Surrogate-model predictions

cubic Ca(100)/tetragonal VNi₃(001) / ML-r2SCAN+rVV10 / interfacial work of separation: 2.37 J/m²
P42/mnm Ti2N(110) on P-6m2 MoP(10-11) / ML-r2SCAN+rVV10 / interfacial work of separation: 4.44 J/m²
cubic InP(110)/tetragonal AgInS₂(101) / ML-r2SCAN+rVV10 / interfacial work of separation: 0.8 J/m²
P4/mmm MnGa(001) on Pmmn Cu3Sn(001) / ML-r2SCAN+rVV10 / interfacial work of separation: 2.8 J/m²